Estimates for ideal, clean interfaces

a TlCl(110)/PbO(100) stack was studied in ML-estimated r²SCAN+rVV10, where its work of interfacial separation equals 0.34 J/m^2.
a Cu3Ge(100)/ScGe(010) stack was studied in ML-estimated r²SCAN+rVV10, where its work of interfacial separation equals 2 J/m^2.
a KO(111)/GaAs(111)B stack was studied in ML-estimated r²SCAN+rVV10, where its work of interfacial separation equals 0.86 J/m^2.
Within ML-estimated r²SCAN+rVV10, Cmcm YGe(010) on Pm-3m AuZn(111) is found to have a work of interfacial separation of 2.39 J/m^2.
a TaC(100)/Nb3Al2C(100) stack was studied in ML-estimated r²SCAN+rVV10, where its work of interfacial separation equals 3.23 J/m^2.
Within ML-estimated r²SCAN+rVV10, a Sn(101)/NbRu(101) stack is found to have a work of interfacial separation of 2.86 J/m^2.
a Ba2ZrO4(001)/BiInO3(110) stack was studied in ML-estimated r²SCAN+rVV10, where its work of interfacial separation equals 0.96 J/m^2.
an YOF(0001)/Y2GeO5(20-1) stack was studied in ML-estimated r²SCAN+rVV10, where its work of interfacial separation equals 1 J/m^2.
a KBr(100)/MgO(100) stack was studied in ML-estimated r²SCAN+rVV10, where its work of interfacial separation equals 0.27 J/m^2.
Within ML-estimated r²SCAN+rVV10, a TiRu(100)/Mg2Ge(110) stack (remark: this method failed a lab check: work of separation) is found to have a work of interfacial separation of 2.9 J/m^2.
Within ML-estimated r²SCAN+rVV10, an Au(111)/Ba3GeO(010) stack (remark: this method failed a lab check: work of separation) is found to have a work of interfacial separation of 1.21 J/m^2.
Within ML-estimated r²SCAN+rVV10, a LaRh(001)/BaO2(001) stack (remark: this method failed a lab check: work of separation) is found to have a work of interfacial separation of 2.41 J/m^2.
a ZrSi(001)/PrB6(111) stack was studied in ML-estimated r²SCAN+rVV10, where its work of interfacial separation equals 1.99 J/m^2.
Within ML-estimated r²SCAN+rVV10, P42/mnm MoO2(100) on P21/m Ir4Si5(100) is found to have a work of interfacial separation of 1.48 J/m^2.
a ZrTe(10-10)/Nb2GaC(0001) stack was studied in ML-estimated r²SCAN+rVV10, where its work of interfacial separation equals 2.41 J/m^2.
Fm-3m Pd(111) on Pm-3m LaPb3(100) was studied in ML-estimated r²SCAN+rVV10, where its work of interfacial separation equals 3.22 J/m^2.
a TaSe3(10-1)/YSF(0001) stack was studied in ML-estimated r²SCAN+rVV10 (remark: this method failed a lab check: work of separation), where its work of interfacial separation equals 0.24 J/m^2.
Within ML-estimated r²SCAN+rVV10, an YAg(100)/TiO2(101) (I4_1/amd) stack (remark: this method failed a lab check: work of separation) is found to have a work of interfacial separation of 2.98 J/m^2.
Within ML-estimated r²SCAN+rVV10, an Ir2P(110)/MgSiN2(100) stack (remark: this method failed a lab check: work of separation) is found to have a work of interfacial separation of 2.13 J/m^2.
a NiB(010)/Cu3Al(001) stack was studied in ML-estimated r²SCAN+rVV10, where its work of interfacial separation equals 2.75 J/m^2.
Within ML-estimated r²SCAN+rVV10, a Se(10-10)/Ca3VN3(010) stack is found to have a work of interfacial separation of 0.83 J/m^2.
Within ML-estimated r²SCAN+rVV10, Pnma IrSi(101) on P6322 Ni3N(10-11) is found to have a work of interfacial separation of 4.22 J/m^2.
a Hf(10-11)/Si(110) stack was studied in ML-estimated r²SCAN+rVV10 (remark: this method failed a lab check: work of separation), where its work of interfacial separation equals 3.73 J/m^2.
a Tm(10-10)/LaMg3(111) stack was studied in ML-estimated r²SCAN+rVV10, where its work of interfacial separation equals 1.84 J/m^2.